Estimated by a model fitted to DFT

wurtzite zinc oxide, Si diffusing interstitially, neutral
functional: estimated HSE06
migration barrier: 0.99 eV

4H-silicon carbide (P63mc, no. 186), Re–Sb defect pair (Re_Si–Sb_C)
functional: ML-predicted HSE06
E_bind (positive = bound) for (Re_Si–Sb_C)¹⁻ formed from Re_Si²⁻ + Sb_C¹⁺: 1.69 eV

monoclinic HfO2 (P21/c), W on Hf's site next to interstitial Mn
functional: ML-HSE06
remark: shallow levels aren't counted
E(1-/2-) - E_VBM: 5.01 eV

HfZrO4 (Pc), Ca on Hf's site next to In on Zr's site, an ordered alloy
functional: ML-estimated HSE06
E_bind (positive = bound) for (Ca_Hf–In_Zr)³⁻ formed from Ca_Hf²⁻ + In_Zr¹⁻: -0.25 eV

β-gallium(III) oxide, Te diffusing interstitially, +6 charge state
functional: ML-HSE06
migration barrier: 2.45 eV

sapphire (aluminum oxide), Te–Cu defect pair (Te_O–Cu_i)
functional: ML-predicted HSE06
E_bind (positive = bound) for (Te_O–Cu_i)²⁺ formed from Te_O⁰ + Cu_i²⁺: 0.75 eV

monoclinic ZrO2 (P21/c), C on O's site next to Mn on Zr's site
functional: ML-estimated HSE06
remark: shallow levels aren't counted
E(1-/3-) - E_VBM: 3.76 eV